Ag (Fm-3m, no. 225), sulfur dissolved at low concentration; ML-DFT (r2SCAN); ΔH_sol (elemental solute reference): 0.40 eV
bcc Nb, titanium dissolved at low concentration; ML-DFT (r2SCAN); ΔH_sol (elemental solute reference): 0.20 eV